Values estimated by a neural network for materials that may not exist.

With ML-r²SCAN, we obtain for VCo14Zn (space group P4/mmm) an interband ε2 (3 eV) of 17.0.

With ML-r²SCAN, we obtain for Y6As2P3Sb (space group C2/m, #12) an interband ε2 (3 eV) of 9.3.

With ML-r²SCAN, we obtain for ZrRhBN (space group P4/nmm, #129) an interband ε2 (3 eV) of 11.7.

With ML-r²SCAN, we obtain for Ho2AsP (space group R-3m) an interband ε2 (3 eV) of 9.1.

With ML-r²SCAN, we obtain for Zr3Ti6Cu6Sn2Rh3 (space group Cmcm, #63) an interband ε2 (3 eV) of 15.1.

Calculations on In2Co5 (space group Immm, #71) with ML-r²SCAN yield an interband ε2 (3 eV) of 11.4.

Calculations on Ir2GeTe (space group Pmc2_1, #26) with ML-r²SCAN+rVV10 yield an interband ε2 (3 eV) of 15.2.

With ML-r²SCAN, we obtain for SrYRh2Sn2 (space group P-3m1, #164) an interband ε2 (3 eV) of 7.44.

With ML-r²SCAN, we obtain for Zr6SbNi (space group Fmmm, #69) an interband ε2 (3 eV) of 14.8.

Calculations on Pt2GaBi (space group P2_1/m, #11) with ML-r²SCAN yield an interband ε2 (3 eV) of 12.6.

Calculations on Ca2Ni12As7 (space group P-6) with ML-r²SCAN yield an interband ε2 (3 eV) of 9.0.

Calculations on ZrHfSi4 (space group Amm2, #38) with ML-r²SCAN yield an interband ε2 (3 eV) of 20.4.